Estimates from a network trained on simulations for possibly hypothetical materials:

ML-HSE06+SOC gives the In0.5625Ga0.4375As0.125P0.875/ZnSe heterojunction on a (001) In0.125Ga0.875As substrate (remark: this method failed a lab check) a VBM of the first layer relative to the second layer of 0.48 eV. ML-HSE gives Si on Al's site in ZnAl2GeN4 (I-42m) (remark: further charges may be stable) a transition level ε(+1/0) measured from the VBM of 4.22 eV.